Predictions of a model fitted to DFT for known or invented materials (not first-principles results).

## non-crystalline Al/Ta-doped SiO2 (18 cation % Al and 6 cation % Ta)
an ML model of a learned potential results
ρ_mass: 2.55 g/cm3

## Ba0.5Pb0.5Hf0.25Sn0.75O3/PbHfO3 interface, coherently strained to (001)-oriented KTaO3
an ML model of a dielectric-dependent hybrid + spin-orbit coupling results
remark: this method failed a lab check
hole barrier from Ba0.5Pb0.5Hf0.25Sn0.75O3 into PbHfO3: -0.51 eV

## non-crystalline Si-Al-Ca-B-O (cation ratio Si:Al:Ca:B = 30:25:25:20)
ML-r²SCAN with HSE06's shift results
remark: a learned potential made the glass; this method failed a lab check
estimated Tauc-plot optical bandgap: 6.58 eV

## BaSiN2 (Cmce), P at the Si position
ML-HSE06 hybrid DFT results
remark: further charges may be stable
E(+1/0) - E_VBM: 3.62 eV

## C10H6ClNO (P21/c), O vacancy defect
ML-DD-RSH-CAM results
remark: further charges may be stable
E(+1/0) - E_VBM: 1.29 eV

## largely disordered BeMo on amorphous ZrO2
ML-r2SCAN meta-GGA results
remark: a learned potential made the glass
work of separation W_sep without relaxation: 3.09 J/m^2

## Zr2AuGa (P4/mmm)
ML-GGA-PBEsol results
shear modulus μ: 40.0 GPa

## Ni2Pd3H (I4/mmm)
ML-r2SCAN meta-GGA results
Drude plasma energy ħΩ_p: 5.19 eV

## BaAgCuGeS4 (C2), neutral S vacancy, S-rich
ML-r2SCAN meta-GGA results
formation enthalpy: 1.81 eV

## Hg3ReN4H (I4/mcm)
ML-r2SCAN meta-GGA results
estimated energy gap: 0.29 eV

## non-crystalline Si18.9Ti16.1O55.3N9.8
ML-HSE06 hybrid DFT results
remark: a learned potential made the glass
estimated gap with tail states: 3.34 eV

## non-crystalline silicon-tellurium-selenium (4 at.% Si, 91 at.% Te and 5 at.% Se)
ML-r2SCAN meta-GGA results
remark: a learned potential made the glass
static dielectric constant: 33.9

## Y5Sn3 on H-terminated diamond(001)
ML-r²SCAN with HSE06 band edges results
remark: this method failed a lab check
n-SBH: 3.94 eV

## (110)-oriented CsFe2S3 surface (Cmcm), from the bulk band edges
ML-r²SCAN+rVV10 results
ionization potential: 4.62 eV

## RbHC5O4S2 (P21/c), neutral Rb vacancy defect, Rb-rich
ML-r2SCAN meta-GGA results
formation enthalpy: 3.94 eV

## Cs6Si3Te9C34 (P-31m)
ML-r²SCAN+rVV10 results
formation energy: -0.22 eV/atom

## non-crystalline (Al0.62Sc0.22La0.16)2O3
ML-r2SCAN meta-GGA results
remark: a learned potential made the glass
static dielectric constant: 13.6

## (0001)-oriented Y5In3 surface (P63/mcm)
ML-r2SCAN meta-GGA results
work function: 2.99 eV

## cubic ZnTe(110)/cubic InSb(111)A heterointerface
ML-r²SCAN+rVV10 with HSE06 band edges results
hole barrier from ZnTe into InSb: -0.70 eV

## KH3As4O12 (P1)
ML-r²SCAN+U results
remark: without LO-TO splitting
maximum zone-center phonon frequency (no LO-TO splitting): 3178 1/cm

## Zn2FeH4 (C2/c)
ML-r2SCAN meta-GGA results
remark: without LO-TO splitting
maximum zone-center phonon frequency (no LO-TO splitting): 1800 1/cm

## non-crystalline Sn-In-Al-O (cation ratio Sn:In:Al = 35:35:30)
ML-r²SCAN with HSE06's shift results
remark: a learned potential made the glass; this method failed a lab check
estimated Tauc-plot optical bandgap: 2.68 eV

## Ag2Cu2NpS4 (C2/m)
ML-r2SCAN meta-GGA results
electron effective mass m*: 4.8 mₑ

## Ir7Tc5 (Cmmm)
ML-r2SCAN meta-GGA results
Drude plasma energy ħΩ_p: 6.69 eV